crystal  functional  remark  work of separation W_sep [J m-2]
SrF₂(111) grown on Cu₂SnTe₃(010)  ML-r2SCAN+rVV10  this method failed a lab check  0.25
SrPd₂(111) grown on Zn₃W₂O₉(001) [P2₁/m]  ML-r2SCAN+rVV10  this method failed a lab check  1.89
RuB₂(110) grown on La₂SiO₅(101̄)  ML-r2SCAN+rVV10  this method failed a lab check  1.19
VP(101̄0) grown on LaN(100)  ML-r2SCAN+rVV10  this method failed a lab check  0.92
Be(0001) grown on K₂Se(111)  ML-r2SCAN+rVV10  this method failed a lab check  0.35
CdTe(110) grown on BaMg₂Sb₂(0001)  ML-r2SCAN+rVV10  this method failed a lab check  0.55
Cu₃Ge(100) grown on BeSe(110)  ML-r2SCAN+rVV10  this method failed a lab check  0.53
P42/mnm Ti2N(110) on Cmcm YGe(010)  ML-r2SCAN+rVV10  this method failed a lab check  2.86
Pmmn Cu3Al(001) on P3121 Te(10-10)  ML-r2SCAN+rVV10  this method failed a lab check  1.20
WB(001) grown on ZnWO₄(010)  ML-r2SCAN+rVV10  this method failed a lab check  1.25
CaF₂(111) grown on InGaSb₂(112) [zincblende (110)]  ML-r2SCAN+rVV10  this method failed a lab check  0.29
Cmcm CrB(010) on F-43m BN(111)B, fit 2  ML-r2SCAN+rVV10  this method failed a lab check  4.36
Sb₂Te₃(0001) grown on RbDyO₂(0001)  ML-r2SCAN+rVV10  this method failed a lab check  0.31
cubic C(100) grown on SrTe(100), lattice match 2  ML-r2SCAN+rVV10  this method failed a lab check  0.76
RbBr(110) grown on CuInSe₂(110)  ML-r2SCAN+rVV10  this method failed a lab check  0.35
SrS(100) grown on KPrS₂(101̄4)  ML-r2SCAN+rVV10  this method failed a lab check  0.75